Rough figures, taken from calculations and perturbed at random

According to approximate r²SCAN, diffusion of interstitial tantalum in zinc-blende AlAs (space group F-43m) (2+ charge state, unpaired electrons: 3) (remark: If the spin changes on the way, to 1 unpaired electrons, the barrier in r2SCAN could be as low as 2.27 eV; If the spin changes on the way, to 1 unpaired electrons, the barrier in HSE06 could be as low as 2.34 eV) has a migration barrier (in all three dimensions) of 2.52 eV.
According to approximate r²SCAN, Zr migration by the interstitial mechanism in GaP (space group F-43m) (zinc-blende, charge +1, unpaired electrons: 3) (remark: If the spin changes on the way, to 1 unpaired electrons, the barrier in r2SCAN could be as low as 1.49 eV; If the spin changes on the way, to 1 unpaired electrons, the barrier in HSE06 could be as low as 1.59 eV) has a migration barrier (in all three dimensions) of 2.28 eV.
At the approximate r²SCAN level, diffusion of interstitial molybdenum in anatase TiO2 (space group I41/amd) (6+ charge state) shows a migration barrier (in all three dimensions) of 2.66 eV.
According to approximate r²SCAN, diffusion of interstitial antimony in wurtzite GaN (space group P63mc) (3+ charge state) (remark: In r2SCAN another form that isn't compact lies up to 0.1 eV below the one that the barrier counts from) has a migration barrier (within the (0 0 1) plane) of 1.29 eV.
At the approximate r²SCAN level, diffusion of interstitial antimony in wurtzite AlN (space group P63mc) (1- charge state) (remark: r2SCAN's barrier changed by +0.52 eV from the smaller supercell to the larger, so it may not be converged in the cell's size) shows a migration barrier (within the (0 0 1) plane) of 2.39 eV.
According to approximate HSE06, migration of the S_O–V_O pair in polar orthorhombic HfO2 (space group Pca21) (neutral charge state) (remark: At the highest saddle the closed shell isn't the lowest electronic state) has a migration barrier (along [1 0 0]) of 2.97 eV.
At the approximate HSE06 level, migration of the B_In–V_In pair in bixbyite In2O3 (space group Ia-3) (3- charge state) shows a migration barrier (in all three dimensions) of 2.13 eV.
According to approximate HSE06, Sb migration by the vacancy mechanism in Ge (space group Fd-3m) (diamond-cubic, on Ge's site, paired with a vacancy of Ge, charge -2, unpaired electrons: 1) (remark: At the lowest form or the saddle a carrier is only weakly bound, and spreads over much of the supercell; The program warned of excitonic_instability at the lowest form or on the highest hop, so an electronic state may not be the lowest) has a migration barrier (in all three dimensions) of 1.03 eV.
At the approximate r²SCAN level, N migration by the interstitial mechanism in Ru (space group P63/mmc) (hcp) shows a migration barrier (along [0 0 1]) of 0.92 eV.
According to approximate r²SCAN, diffusion of interstitial potassium in zinc-blende ZnTe (space group F-43m) (1+ charge state) (remark: The lowest form's or the saddle's largest moves, in the smaller cell and then in HSE06, add up to over 0.8 Å, so HSE06's value is less sure) has a migration barrier (in all three dimensions) of 1.38 eV.
At the approximate r²SCAN level, Br migration by the interstitial mechanism in InGaZnO4 (space group P2/m) (ordered crystalline, charge -1) (remark: r2SCAN's barrier changed by -0.40 eV from the smaller supercell to the larger, so it may not be converged in the cell's size; In r2SCAN another form that isn't compact lies up to 0.2 eV below the one that the barrier counts from) shows a migration barrier (along [0 1 0]) of 1.39 eV.
At the approximate r²SCAN level, Ga migration by the interstitial mechanism in La2O3 (space group P-3m1) (hexagonal, charge +3) (remark: The lowest form's or the saddle's largest moves, in the smaller cell and then in HSE06, add up to over 0.8 Å, so HSE06's value is less sure) shows a migration barrier (within the (0 0 1) plane) of 0.54 eV.
According to approximate r²SCAN, diffusion of interstitial chlorine in orthorhombic Si2N2O (space group Cmc21) (1- charge state) has a migration barrier (along [0 0 1]) of 0.43 eV.
At the approximate r²SCAN level, migration of the Sn_Rh–V_Rh pair in fcc Rh (space group Fm-3m) shows a migration barrier (in all three dimensions) of 1.97 eV.
At the approximate HSE06 level, diffusion of interstitial silicon in rhombohedral LaAlO3 (space group R-3c) (neutral charge state) (remark: r2SCAN's barrier changed by -0.34 eV from the smaller supercell to the larger, so it may not be converged in the cell's size) shows a migration barrier (in all three dimensions) of 1.51 eV.
According to approximate r²SCAN, diffusion of interstitial tungsten in zinc-blende BAs (space group F-43m) (neutral charge state) (remark: In r2SCAN the search met a form with two or more host atoms on other elements' sites, 2.8 eV under the path's top) has a migration barrier (in all three dimensions) of 2.99 eV.
At the approximate r²SCAN level, diffusion of interstitial calcium in bulk 2H-MoS2 (space group P63/mmc) (2+ charge state) (remark: r2SCAN's barrier changed by -0.28 eV from the smaller supercell to the larger, so it may not be converged in the cell's size) shows a migration barrier (within the (0 0 1) plane) of 1.45 eV.
According to approximate r²SCAN, Co migration by the interstitial mechanism in WS2 (space group P63/mmc) (bulk 2H, charge +1, unpaired electrons: 2) has a migration barrier (within the (0 0 1) plane) of 0.51 eV.
According to approximate r²SCAN, migration of the Te_Si–V_Si pair in diamond-cubic Si (space group Fd-3m) (neutral charge state, unpaired electrons: 2) (remark: If the spin changes on the way, to 0 unpaired electrons, the barrier in r2SCAN could be as low as 1.95 eV; If the spin changes on the way, to 0 unpaired electrons, the barrier in HSE06 could be as low as 1.97 eV) has a migration barrier (in all three dimensions) of 1.81 eV.
At the approximate r²SCAN level, diffusion of interstitial palladium in tetragonal SnO (space group P4/nmm) (neutral charge state) shows a migration barrier (within the (0 0 1) plane) of 0.62 eV.
According to approximate HSE06, migration of the C_N–V_N pair in hexagonal BN (space group P63/mmc) (neutral charge state) has a migration barrier (in all three dimensions) of 6.48 eV.
At the approximate r²SCAN level, migration of the Mg_Co–V_Co pair in fluorite-type CoSi2 (space group Fm-3m) shows a migration barrier (in all three dimensions) of 2.89 eV.
According to approximate r²SCAN, diffusion of interstitial copper in monoclinic ZrO2 (space group P21/c) (1+ charge state) has a migration barrier (within the (1 0 0) plane) of 1.8 eV.
According to approximate r²SCAN, migration of the Sb_C–V_C pair in diamond-cubic C (space group Fd-3m) (1- charge state) (remark: r2SCAN's barrier changed by -0.91 eV from the smaller supercell to the larger, so it may not be converged in the cell's size) has a migration barrier (in all three dimensions) of 10.17 eV.